Estimates from a network trained on simulations for real and hypothetical materials:

Pd7Mg2 in P-31m, No. 162 / ML-DFT (r2SCAN) / reflectance (550 nm) 60.4 %
NiAu5Zn6 in Immm, No. 71 / ML-DFT (r2SCAN) / reflectance (550 nm) 62.3 %
Sc5Pd6Zn in Immm / ML-DFT (r2SCAN) / reflectance (550 nm) 38.9 %
AlFeCo3W3 in Amm2, No. 38 / ML-DFT (r2SCAN) / reflectance (550 nm) 57.7 %
Hf2NbZnN in P4/mmm, No. 123 / ML-DFT (r2SCAN) / reflectance (550 nm) 52.7 %
ZnGeSb in F-43m, No. 216 / ML-r2SCAN+rVV10 / reflectance (550 nm) 38.9 %
Sr3Zn2Si2 in C2/m / ML-DFT (r2SCAN) / reflectance (550 nm) 44.4 %
Hf3Fe2Sn3 in P63/mcm, No. 193 / ML-DFT (r2SCAN) / reflectance (550 nm) 50.5 %
HfSc in Pm-3m, No. 221 / ML-DFT (r2SCAN) / reflectance (550 nm) 47.7 %
Sc7In4Ni3Rh2 in Imm2, No. 44 / ML-DFT (r2SCAN) / reflectance (550 nm) 50.1 %
Ta6WIr in Amm2, No. 38 / ML-DFT (r2SCAN) / reflectance (550 nm) 58.3 %
CaLa2YBi4 in P2/m, No. 10 / ML-r2SCAN+rVV10 / reflectance (550 nm) 31.0 %
BaCrAs in P4/nmm / ML-r2SCAN+rVV10 / reflectance (550 nm) 32.0 %
SrCu3Pd2 in P6/mmm, No. 191 / ML-DFT (r2SCAN) / reflectance (550 nm) 52.6 %
Ca2RhIn3Sn4 in P1, No. 1 / ML-DFT (r2SCAN) / reflectance (550 nm) 61.2 %
Hf6Ga7Cu2Ir2 in P2, No. 3 / ML-DFT (r2SCAN) / reflectance (550 nm) 52.2 %
Nd3Ga11 in Immm, No. 71 / ML-DFT (r2SCAN) / reflectance (550 nm) 65.1 %
PdSnGe4 in I41/amd, No. 141 / ML-DFT (r2SCAN) / reflectance (550 nm) 68.8 %
AgCdAl3 in Cmcm, No. 63 / ML-DFT (r2SCAN) / reflectance (550 nm) 78.3 %
Ni2AlSi in P4mm, No. 99 / ML-DFT (r2SCAN) / reflectance (550 nm) 48.8 %
Sc4Zn2H5Pd2 in I4/m, No. 87 / ML-DFT (r2SCAN) / reflectance (550 nm) 45.5 %
Sc4PtS7 in C2/m, No. 12 / ML-DFT (r2SCAN) / reflectance (550 nm) 27.0 %
CaAl2Si2 in P63/mmc, No. 194 / ML-DFT (r2SCAN) / reflectance (550 nm) 45.6 %
cuprous phosphate in I-42m, No. 121 / ML-DFT (r2SCAN) / reflectance (550 nm) 12.9 %
Mg4PdSi in C2/c, No. 15 / ML-DFT (r2SCAN) / reflectance (550 nm) 64.1 %
Ca7Ge3O2 in Cmmm, No. 65 / ML-DFT (r2SCAN) / reflectance (550 nm) 35.7 %
BaAg4Ga2 in I4/mmm, No. 139 / ML-DFT (r2SCAN) / reflectance (550 nm) 63.1 %
Sr2Y3Mg4Zn6In3 in Fm-3m, No. 225 / ML-DFT (r2SCAN) / reflectance (550 nm) 62.6 %
YCuB in P-6m2 / ML-DFT (r2SCAN) / reflectance (550 nm) 62.8 %
Ca3ZrGe4Pd10 in P4/mmm / ML-DFT (r2SCAN) / reflectance (550 nm) 54.2 %
La5HfN6 in C2/m, No. 12 / ML-DFT (r2SCAN) / reflectance (550 nm) 25.7 %
V5Ir6Cr in R-3m, No. 166 / ML-DFT (r2SCAN) / reflectance (550 nm) 62.2 %